Estimates for ideal, clean interfaces

Q: What does surrogate r²SCAN+rVV10 give for Al(001) on MoO2(010) (tugarinovite structure) (remark: this method has passed no lab check, and failed one on pairs that react)?
A: The work of separation is 2.64 J/m².

Task: estimate the surrogate r²SCAN+rVV10 result for the TiSb₂(110)/TeO₂(101) interface (remark: this method failed a lab check: work of separation).
Answer: work of separation 1.51 J/m²

Task: estimate the surrogate r²SCAN+rVV10 result for LiYF₄(101) covered by Ga(010) (remark: this method failed a lab check: a work of adhesion's change between two substrates).
Answer: work of separation 0.38 J/m²

Q: What does surrogate r²SCAN+rVV10 give for the ZrTe₅(010)/Sm₂O₂S(0001) interface (remark: this method failed a lab check: work of separation)?
A: The work of separation is 0.29 J/m².

Task: estimate the surrogate r²SCAN+rVV10 result for the Al(100)/PrHg(111) interface.
Answer: work of separation 1.91 J/m²

Q: What does surrogate r²SCAN+rVV10 give for the ZrIr₃(100)/PtP₂(110) interface (remark: this method failed a lab check: work of separation)?
A: The work of separation is 4.25 J/m².

Q: What does surrogate r²SCAN+rVV10 give for Fm-3m PrH2(111) on P63/mmc CaIn2P2(0001) (remark: this method failed a lab check: work of separation)?
A: The work of separation is 1.9 J/m².

Q: What does surrogate r²SCAN+rVV10 give for the TaIrTe₄(001)/Y₃TaO₇(110) interface (remark: this method failed a lab check: work of separation)?
A: The work of separation is 0.46 J/m².

Task: estimate the surrogate r²SCAN+rVV10 result for Fd-3m Ge(111) on I41/amd YPO4(100).
Answer: work of separation 0.7 J/m²

Task: estimate the surrogate r²SCAN+rVV10 result for Fm-3m LaMg3(110) on P3221 SiO2(10-10) (remark: this method failed a lab check: work of separation).
Answer: work of separation 3.07 J/m²

Task: estimate the surrogate r²SCAN+rVV10 result for Bi₂O₃(−101) covered by Sn(100) (remark: this method failed a lab check: a work of adhesion's change between two substrates).
Answer: work of separation 0.6 J/m²

Task: estimate the surrogate r²SCAN+rVV10 result for P6/mmm FeSn(0001) on Ibam SiS2(100) (remark: this method failed a lab check: work of separation).
Answer: work of separation 1.51 J/m²

Task: estimate the surrogate r²SCAN+rVV10 result for Im-3m K(111) on R-3m Ti5Al2C3(0001).
Answer: work of separation 0.85 J/m²

Task: estimate the surrogate r²SCAN+rVV10 result for Pm-3m Sr3SnO(110) on Cmcm ZrSi2(001).
Answer: work of separation 1.02 J/m²

Q: What does surrogate r²SCAN+rVV10 give for the Cu₃Ge(100)/hexagonal Co(0001) interface?
A: The work of separation is 3.4 J/m².

Q: What does surrogate r²SCAN+rVV10 give for the TiSe(10-10)/Nb₃Se₄(11-20) interface?
A: The work of separation is 0.53 J/m².

Task: estimate the surrogate r²SCAN+rVV10 result for tetragonal zirconia-structured ZrO₂(001) covered by Be(0001) (remark: this method failed a lab check: a work of adhesion's change between two substrates).
Answer: work of separation 1.02 J/m²

Q: What does surrogate r²SCAN+rVV10 give for the Ag(111)/VN(100) interface?
A: The work of separation is 1.3 J/m².

Task: estimate the surrogate r²SCAN+rVV10 result for the Pt₂Si₃(10-10)/CaS(100) interface (remark: this method failed a lab check: work of separation).
Answer: work of separation 0.83 J/m²

Q: What does surrogate r²SCAN+rVV10 give for the Co₂AlSi₂(01-11)/tetragonal BaTiO₃(110) interface (remark: this method failed a lab check: work of separation)?
A: The work of separation is 1.27 J/m².

Q: What does surrogate r²SCAN+rVV10 give for Na(110) on LiAlO2(100) (γ-LiAlO2 structure) (remark: this method failed a lab check: a work of adhesion's change between two substrates)?
A: The work of separation is 0.31 J/m².

Task: estimate the surrogate r²SCAN+rVV10 result for the MoB(001)/MnAs(10-10) interface.
Answer: work of separation 2.3 J/m²

Task: estimate the surrogate r²SCAN+rVV10 result for the RuSb₂(101)/Ba₃In₂O₆(001) interface.
Answer: work of separation 0.86 J/m²

Task: estimate the surrogate r²SCAN+rVV10 result for the CuPN₂(101)/MgSe(100) interface.
Answer: work of separation 1.16 J/m²

Task: estimate the surrogate r²SCAN+rVV10 result for R-3m Y2C(0001) on Pm-3m TmAu(111).
Answer: work of separation 2.24 J/m²

Task: estimate the surrogate r²SCAN+rVV10 result for I4/mcm Pt3Ge(101) on Pm-3m ThTe(110).
Answer: work of separation 2.9 J/m²

Task: estimate the surrogate r²SCAN+rVV10 result for the TaNi₃(010)/TmTl(110) interface.
Answer: work of separation 3.5 J/m²

Q: What does surrogate r²SCAN+rVV10 give for P4/nmm Ba2OTe(001) on Fm-3m SrF2(111)?
A: The work of separation is 0.28 J/m².

Task: estimate the surrogate r²SCAN+rVV10 result for the SrSi₆N₈(100)/Na₄OI₂(001) interface.
Answer: work of separation 0.54 J/m²

Q: What does surrogate r²SCAN+rVV10 give for the YAg(100)/In(110) interface?
A: The work of separation is 2.19 J/m².

Task: estimate the surrogate r²SCAN+rVV10 result for the FeNi₃(110)/Ni₃Si(100) interface.
Answer: work of separation 4.5 J/m²

Task: estimate the surrogate r²SCAN+rVV10 result for the K(110)/Pt₃Ge₂(100) interface.
Answer: work of separation 1.48 J/m²